Learned estimates of DFT results for materials that may not exist:

Compound & Symmetry & System & Functional & Ionization energy [eV] \\
\hline
tetragonal yttrium orthoniobate & I41/a & (112) slab, from the bulk band edges & ML-DFT-r2SCAN & 7.69 \\
hexagonal CsCuHfSe3 & P-6m2 & (0001) slab, from the bulk band edges & ML-DFT-HSE06 & 1.72 \\
monoclinic BaSiN2 & P21/c & (110) slab, from the bulk band edges & ML-DFT-r2SCAN & 2.90 \\
triclinic K2Mn3Tl4Ge3Te12 & P-1 & (001) slab, from the bulk band edges & ML-DFT-HSE06 & 4.68 \\